According to ML-DFT (r2SCAN), AgW2SbO8 [P1] has a shear modulus of elasticity of 27.2 GPa. At the ML-r2SCAN+rVV10 level, a (010)-oriented surface of Rb6In3As5 [Pca21, No. 29] (from the bulk band edges) shows a valence band maximum below the vacuum level of 2.17 eV.